None of the values below was calculated or measured; each is a machine-learned estimate of what the named method would yield. Some random noise has been added.

For a system consisting of interstitial Na with one Sc atom in an interstitial position as its nearest neighbour in silicon (remark: all defects neutral), the estimated HSE06 binding energy is 1.1 eV.
In the case of a complex of the Hf-on-Si substitution and a single Zr interstitial at nearest-neighbour separation in SiGe, the neutral complex binding energy from estimated HSE06 is 0.97 eV.
The relaxed work of separation (impurity left on the energetically preferred surface) that estimated r2SCAN assigns to Au(001)/CoSi(110) (FeSi structure) with F at a dose of 1.4e15 cm^-2 between film and substrate (remark: not checked against measurements) is 0.1 J/m².
Evaluating the complex binding energy (sum of the two neutral formation energies minus that of the neutral pair) for the Ta-on-Ca substitution immediately neighbouring the F vacancy in fluorite CaF2 with estimated HSE06 gives about -1.2 eV.
Based on estimated HSE06, the defect binding energy (pair and separate parts all uncharged, positive means bound) for Si (Fd-3m) containing one W atom in place of a host Si atom and substitutional Ag as nearest neighbours is estimated at 0.5 eV.
